Surrogate-model predictions for real and hypothetical materials (not calculations)

Calculations on Hg0.1875Mg0.8125Se/InAs0.0625P0.9375 on GaSb(001) with ML-HSE06 + SOC (remark: this method failed a lab check) yield a barrier height for electrons going from Hg₀.₁₈₇₅Mg₀.₈₁₂₅Se to InAs₀.₀₆₂₅P₀.₉₃₇₅ of -0.37 eV.

With ML-HSE06 + SOC, we obtain for In0.9375Ga0.0625Sb/Cd0.75Mg0.25S on AlAs(001) (remark: this method failed a lab check) a barrier height for electrons going from In₀.₉₃₇₅Ga₀.₀₆₂₅Sb to Cd₀.₇₅Mg₀.₂₅S of 0.08 eV.